Estimated by a model fitted to DFT

* cubic GaAs, As on Ga's site next to a vacancy of As: surrogate HSE06 stabilization energy of the pair in As_Ga(+1) + v_As(+1) → As_Ga–v_As(+2) 0.97 eV
* diamond, As on C's site next to Cl on C's site: ML-HSE06 (remark: shallow levels aren't counted) transition level for 0/-1 relative to the VBM 3.48 eV
* monoclinic ZrO2, nearest-neighbour pair of a vacancy left by a missing Zr atom and La substituting for Zr: surrogate HSE06 binding energy for all-neutral constituents 1.32 eV
* 2H-MoS2, Ge_Mo-Nb_Mo pair: ML-HSE06 (remark: shallow levels aren't counted) -2/-3 level, VBM-referenced 1.23 eV
* BAs, 0 state of the C_B-V_B pair, zinc-blende: surrogate HSE06 energy barrier for diffusion (excluding formation) 3.86 eV
* diamond cubic Si (Fd-3m), Te on Si's site next to interstitial Cr: surrogate HSE06 binding energy (attraction positive) for Te_Si(+1) + Cr_i(+1) → Te_Si–Cr_i(+2) 0.17 eV
* Al2O3 (C2/m), Mn in interstitial configuration with charge +1, θ-phase: ML-predicted r2SCAN migration energy 0.36 eV
* SiC (P63mc), Re(i) in the +2 charge state, 4H: estimated r2SCAN activation energy for migration 2.71 eV
* alpha-quartz SiO2, extra, interstitial Cu atom beside Ca in place of one Si atom: ML-estimated HSE06 binding energy (positive if they attract) (Ca_Si(-2) + Cu_i(-1) → Ca_Si–Cu_i(-3)) -0.25 eV
* argutite (GeO2), Al_Ge-Ti_Ge pair: ML-estimated HSE06 (remark: shallow levels aren't counted) (0/-1) level measured from the valence band maximum 0.28 eV
* zircon-type ZrSiO4, As on O's site next to Sn on Si's site: estimated HSE06 binding energy (positive if they attract) (As_O(+2) + Sn_Si(0) → As_O–Sn_Si(+2)) 0.89 eV
* CuAu-type InGaAs2, complex of Br in place of one As atom and the In vacancy, an ordered alloy: ML-predicted HSE06 binding energy (Fermi level at mid-gap) 1.7 eV